Estimated by a model fitted to DFT

When SiC(110) [F-43m] with a TiTc(110) [Pm-3m] overlayer is calculated with estimated r2SCAN+rVV10 (remark: this method failed a lab check: work of separation), the work of separation per unit area is 5.41 J/m2.
When HgIn(10-14) [R-3m] with an AuSn(10-11) [P63/mmc] overlayer is calculated with estimated r2SCAN+rVV10, the work of separation per unit area is 1.4 J/m2.